Estimates, from a fitted model

# ML-estimated band-gap energy [eV]; ML-estimated mean atomic volume [Å^3]; ML-estimated volume modulus [GPa]
InNaSe₄Sn: 2.01, 30.0, 19.1
NaRbTe: 2.64, 36.8, 17.3
NdS₃Tb (Pnma, orthorhombic): 2.23, 22.9, 81
Ag₃In₅S₉: 1.70, 22.2, 63
HoFe₀.₉₄Cr₀.₀₆O₃: 2.07, 11.25, 187
Hg₂Pb₂S₁₅Se₄: 1.93, 24.8, 22.7
CsIn₅Mg₄S₁₂: 2.91, 23.6, 44.3
Hg₂.₈₈Cd₀.₁₂AsS₄Cl: 2.42, 24.0, 32.6
CsKSb₂Se₈: 1.73, 31.8, 15.9
Te0.19Se0.81: 1.46, 27.8, 17.1
Ba₃Cs₂Se₈Sn₂: 2.23, 35.0, 19.3
ClNPd: 1.56, 18.10, 27.3
AsPPd₀.₈Pt₀.₂: 0.35, 17.05, 154
CoIn₀.₉₆Ga₀.₀₄O₃: 1.65, 10.21, 213
AgAlCdO₃ (Cm, monoclinic): 2.60, 13.31, 125
La3GaTiS7: 1.31, 23.0, 59
P₄Rb₅SbSe₁₂: 1.99, 31.3, 13.9
BiSCl₀.₁₃Br₀.₈₇: 1.89, 26.5, 27.5
In₁.₈₅Ga₀.₁₅CdSe₄: 1.76, 28.0, 35.3
Zr₀.₀₃Sn₂.₉₇N₄: 1.73, 12.89, 168
Cu₂O₀.₆S₀.₄: 2.05, 13.76, 93
AgCeEuS₃: 1.90, 23.6, 58
Na₂O₆SiTe (R3, rhombohedral): 4.52, 11.64, 83
NaBeP: 2.08, 17.20, 48.5